{"compound": "BaIn2Te4", "space_group": "Cccm", "system": "K_Ba", "method": "ML-hybrid DFT (HSE06)", "remark": "further charges may be stable", "(-/0) acceptor level above the valence band [eV]": 0.06}
{"compound": "MgBeS2", "space_group": "I-42d", "system": "Co_Mg", "method": "ML-r²SCAN with HSE06 band edges", "remark": "further charges may be stable", "(-/0) acceptor level above the valence band [eV]": 3.38}
{"compound": "CaB4Se7", "space_group": "Pmn21", "system": "Nb on B's site", "method": "ML-hybrid DFT (HSE06)", "remark": "further charges may be stable", "(-/0) acceptor level above the valence band [eV]": 2.19}
{"compound": "ZnSe", "space_group": "P63mc", "system": "Li_Zn", "method": "ML-hybrid DFT (HSE06)", "remark": "further charges may be stable", "(-/0) acceptor level above the valence band [eV]": 0.09}
{"compound": "Al2CS", "space_group": "P-4m2", "system": "Mg on Al's site", "method": "ML-DD-RSH-CAM", "remark": "further charges may be stable", "(-/0) acceptor level above the valence band [eV]": 1.06}
{"compound": "YSc3Se6", "space_group": "P21/m", "system": "Si_Sc", "method": "ML-hybrid DFT (HSE06)", "remark": "further charges may be stable", "(-/0) acceptor level above the valence band [eV]": 1.12}
{"compound": "Ba3AgBiO6", "space_group": "R-3c", "system": "interstitial Bi", "method": "ML-r²SCAN with HSE06 band edges", "remark": "further charges may be stable", "(-/0) acceptor level above the valence band [eV]": 2.29}
{"compound": "ordered Ga1.75Al0.25O3", "space_group": "P-1", "system": "vanadium substituting for Al", "method": "ML-r²SCAN with HSE06 band edges", "remark": "further charges may be stable", "(-/0) acceptor level above the valence band [eV]": 4.40}
{"compound": "In3AlSb4", "space_group": "P-43m", "system": "Mg on Al's site", "method": "ML-r²SCAN+rVV10 with HSE06 band edges", "remark": "further charges may be stable", "(-/0) acceptor level above the valence band [eV]": 0.03}
{"compound": "Ga7YN8", "space_group": "Cm", "system": "N_Y", "method": "ML-r²SCAN with HSE06 band edges", "remark": "further charges may be stable", "(-/0) acceptor level above the valence band [eV]": 2.27}
{"compound": "Cs2Zr(BO3)2", "space_group": "R-3m", "system": "Te_Zr", "method": "ML-hybrid DFT (HSE06)", "remark": "further charges may be stable", "(-/0) acceptor level above the valence band [eV]": 3.65}
{"compound": "La2YTaO7", "space_group": "Cmcm", "system": "Mn on Y's site", "method": "ML-r²SCAN with HSE06 band edges", "remark": "further charges may be stable", "(-/0) acceptor level above the valence band [eV]": 2.44}